Surrogate-model predictions

wurtzite GaN (space group P63mc), Fe_Ga-Na_i pair; ML-HSE06; binding energy (positive if they attract) (between neutral defects) 1.23 eV
diamond cubic Si (space group Fd-3m), extra, interstitial Fe atom beside a Ni atom occupying a Si site; ML-HSE06; E_B (neutral) 1.04 eV
SiC (space group F-43m), mobile interstitial P, q = +3, 3C; ML-r2SCAN; activation energy for migration 2.47 eV
diamond, complex of an extra, interstitial Cu atom and a Li atom at an interstitial site; ML-HSE06 (remark: shallow levels aren't counted); energy of the +2/+1 transition above the valence band top 1.73 eV
wurtzite AlN, V_Al-Cl_i pair; ML-estimated HSE06; binding energy (positive if they attract) (between neutral defects) 4.96 eV
alpha-quartz SiO2 (space group P3221), V_O defect and one As atom in place of a host O atom side by side; ML-estimated HSE06 (remark: shallow levels aren't counted); +1/0 level, VBM-referenced 3.89 eV
o-HfO2 (space group Pca21), nearest-neighbor pair of substitutional Nb on the Hf sublattice and C substituting for O; ML-predicted HSE06; binding energy (positive if they attract) (C_O(-2) + Nb_Hf(+1) → C_O–Nb_Hf(-1)) 1.65 eV
CaF2 (space group Fm-3m), vanadium migration by the interstitial mechanism, fluorite-type, charge +3; surrogate hybrid DFT (HSE06); migration barrier 2.18 eV
HfZrO4 (space group Pc), Ag_Zr-Se_O pair, an ordered alloy; estimated HSE06; binding energy for Ag_Zr(-1) + Se_O(+4) → Ag_Zr–Se_O(+3) 3.35 eV
alpha-Al2O3, Ge_Al-Se_O pair; ML-estimated HSE06 (remark: shallow levels aren't counted); transition level for +2/+1 relative to the VBM 1.2 eV
quartz-type GeO2, complex of aluminum replacing a germanium atom and arsenic in place of one oxygen atom; surrogate HSE06; binding energy (positive if they attract) (Al_Ge(0) + As_O(+1) → Al_Ge–As_O(+1)) 2.34 eV
zinc-blende GaAs, single Mg atom replacing Ga paired with Re on the Ga sublattice at nearest-neighbour distance; surrogate HSE06; pair binding energy at total charge -1 0.09 eV
monoclinic ZrO2 (space group P21/c), Al on Zr's site next to interstitial vanadium (V, which isn't a vacancy); ML-HSE (remark: shallow levels aren't counted); transition level above valence band (+2/+1) 2.72 eV
bulk 2H-WS2, Ga substituting for W in the first coordination shell of Ti on the W sublattice; estimated HSE06 (remark: shallow levels aren't counted); thermodynamic -2/-3 level above the valence band 0.96 eV
rock-salt MgO, Be_Mg-Zn_Mg pair; ML-estimated HSE06; defect-pair binding energy for Be_Mg(-1) + Zn_Mg(-1) → Be_Mg–Zn_Mg(-2) 0.44 eV
wurtzite BeO (space group P63mc), single Ti atom replacing Be as a nearest neighbour of interstitial Co; surrogate HSE06 (remark: shallow levels aren't counted); +1/0 level relative to the VBM 6.91 eV
β-Ga2O3 (space group C2/m), nearest-neighbor pair of a W_Ga substitution and Mg in place of one Ga atom; estimated HSE06; binding energy of the complex formed via Mg_Ga(-1) + W_Ga(+1) → Mg_Ga–W_Ga(0) 0.46 eV
zinc-blende GaP, Re substituting for Ga immediately neighbouring In substituting for Ga; ML-predicted HSE06 (remark: shallow levels aren't counted); transition level above valence band (+1/0) 0.97 eV